BaErCuRuO6 (space group P2/c) | ML-r²SCAN | 12 component of the elastic stiffness tensor in Voigt notation: 100 GPa
Si$_{3}$O$_{6}$I (space group R$\bar{3}$m) | ML-r²SCAN | predicted V(∂E$_{g}$^dir/∂V): -0.43 eV
W$_{2}$O$_{3}$ (space group Imm2) | ML-r²SCAN | root-mean-square Fermi velocity: 2.82 ×10⁵ m/s
NbCoIn (space group P$\bar{6}$2m) | ML-r²SCAN | 450 nm reflectance: 56.5 %
Y$_{7}$Ni$_{2}$Au (space group Cmc2$_{1}$) | ML-r²SCAN | magnitude of the spin polarisation of the Fermi-level density of states: 10.2 %
Fr4NaSbO5 (space group P-1) | ML-r2SCAN+rVV10 | predicted min. direct gap: 2.27 eV
KMoBr$_{6}$ (space group R$\bar{3}$m) | ML-r2SCAN+U+rVV10 | magnetic moment: 0.128 μB/atom
Tl$_{2}$AgCrCl$_{6}$ (space group C2/m) | ML-r2SCAN+U+rVV10 | CB1–CB2 separation within the CBM spin channel: 0.29 eV
Y3Rh2Sn4 (space group C2/m) | ML-r²SCAN | ΔE$_{f}$ with SOC: -0.80 eV per atom
Zn$_{18}$H$_{22}$CN$_{7}$Cl$_{2}$ (space group P$\bar{1}$) | ML-r2SCAN+rVV10 shifted to the HSE06 gap | photovoltaic efficiency limit of a 0.5 μm film from direct optical transitions: 5.8 %
Rb$_{2}$CuVCl$_{6}$ (space group C2/m) | ML-r2SCAN+U shifted to the HSE06 gap | refractive index n (λ → ∞): 1.93
ZnIn$_{2}$Co$_{3}$Sn$_{12}$Au$_{13}$ (space group R$\bar{3}$m) | ML-r²SCAN | abs. cross section per particle volume (small sphere in water, 400–700 nm): 12.5 μm²/μm³
TiW$_{15}$Ge$_{4}$ (space group P4/mmm) | ML-r²SCAN | V/N: 15.4 Å^3/atom
LaHo$_{2}$Ag$_{3}$Sn$_{6}$Se$_{12}$ (space group P$\bar{1}$) | ML-r2SCAN+rVV10 | cohesion energy: 4.09 eV per atom
Mg$_{2}$Sn$_{2}$SbP$_{3}$ (space group C2) | ML-r2SCAN+rVV10 shifted to the HSE06 gap | photovoltaic efficiency limit of a 0.5 μm film from direct optical transitions: 26.6 %
C$_{26}$H$_{28}$CoMo$_{2}$O$_{10}$ (space group P$\bar{1}$) | ML-r2SCAN+rVV10 | Curie-Weiss temperature θ$_{CW}$: -14 K